Properties predicted by machine learning for possibly hypothetical materials

Task: estimate the ML-r2SCAN result for a-La-Mg-O-N (cation ratio La:Mg = 67:33, N/(N+O) = 0.32) (remark: a learned potential made the glass).
Answer: static dielectric constant 25.2

Task: estimate the ML-r2SCAN result for a-Si0.55Ti0.2Zn0.18Al0.07Ox (remark: a learned potential made the glass).
Answer: static dielectric constant 7.23